Output of a DFT surrogate for materials that may not exist

ML-r2SCAN run on Li₇AsO₆ (space group R3), Li–As antisite pair, charge: 0 finished: energy to exchange two nearby atoms = 3.33 eV
ML-r2SCAN run on PtZn₃La₃ (space group P4/mmm), La–Pt antisite pair, charge: 0 finished: energy to exchange two nearby atoms = 2.28 eV
ML-r2SCAN run on Sm8C3P4 (space group R-3m), C and P on each other's sites, charge: 0 finished: energy to exchange two nearby atoms = 1.64 eV
ML-r2SCAN run on AlIr₂Ge (space group Fm3̄m), Al–Ge antisite pair, charge: 0 finished: energy to exchange two nearby atoms = -0.18 eV
ML-r2SCAN run on MoAlSi (space group C2), Mo and Al on each other's sites, charge: 0 finished: energy to exchange two nearby atoms = 2.51 eV
ML-r2SCAN+U run on Al₁₀Ca₂Sr₃O₂₀ (space group P1̄), Al–Sr antisite pair, charge: 0 finished: energy to exchange two nearby atoms = 4.03 eV
ML-r2SCAN run on PbHfSiO5 (space group P-1), Si and Hf on each other's sites, charge: 0 finished: energy to exchange two nearby atoms = 3.30 eV
ML-r2SCAN run on Ag₅CaSbO₆ (space group P3̄1c), Ca–Sb antisite pair, charge: 0 finished: energy to exchange two nearby atoms = 2.70 eV
ML-r2SCAN run on ZnFe₃C (space group Cmcm), Zn–C antisite pair, charge: 0 finished: energy to exchange two nearby atoms = 2.22 eV
ML-r2SCAN run on Hf3AlN (space group Cmcm), Al and Hf on each other's sites, charge: 0 finished: energy to exchange two nearby atoms = 3.37 eV
ML-r2SCAN run on Ru₃SrO₉ (space group P6/mmm), Ru–O antisite pair, charge: 0 finished: energy to exchange two nearby atoms = 5.18 eV
ML-r2SCAN run on Mg₃₂BC₁₅ (space group Im3̄m), Mg–C antisite pair, charge: 0 finished: energy to exchange two nearby atoms = 3.11 eV